Values estimated by a neural network for possibly hypothetical materials (not first-principles results).

When Al$_{2}$SeO$_{6}$ (space group Pnnm) is calculated with ML-DFT-r2SCAN, the static dielectric constant ε$_{0}$ is 9.1.

We ran ML-r²SCAN+rVV10 with HSE06 band edges on LiO (10$\bar{1}$2) on top of CuBSe$_{2}$ (101) and found that its valence-band offset (LiO minus CuBSe$_{2}$) is -1.85 eV.